Machine-learning estimates, not calculations

Task: estimate the ML-r2SCAN+rVV10 result for ZrSi(001) (Cmcm)/K2Se3(110) (Cmc21) (remark: this method failed a lab check: work of separation).
Answer: work of separation per unit area 1.3 J/m2

Task: estimate the ML-r2SCAN+rVV10 result for IrGe(101) (Pnma)/GaN(110) (F-43m) (remark: this method failed a lab check: work of separation).
Answer: work of separation per unit area 1.99 J/m2

Task: estimate the ML-r2SCAN+rVV10 result for CoSn(10-10) (P6/mmm)/Sr3SnO(100) (Pm-3m).
Answer: work of separation per unit area 1.75 J/m2

Q: What does ML-r2SCAN+rVV10 give for I-4 Ni3P(101) on Fm-3m PrH2(110)?
A: The work of separation per unit area is 2.41 J/m2.

Q: What does ML-r2SCAN+rVV10 give for NbRu(110) (P4/mmm)/MoSe2(0001) (P63/mmc) (remark: this method failed a lab check: work of separation)?
A: The work of separation per unit area is 1.39 J/m2.

Task: estimate the ML-r2SCAN+rVV10 result for P63/m Si3N4(10-10) on P-3m1 La2O2S(01-11).
Answer: work of separation per unit area 1.48 J/m2

Task: estimate the ML-r2SCAN+rVV10 result for P63mc MoN(11-20) on R-3m Sb(0001).
Answer: work of separation per unit area 1.41 J/m2

Q: What does ML-r2SCAN+rVV10 give for BaTiSi3O9(0001) (P-6c2)/Nd2O2Se(0001) (P-3m1)?
A: The work of separation per unit area is 1.54 J/m2.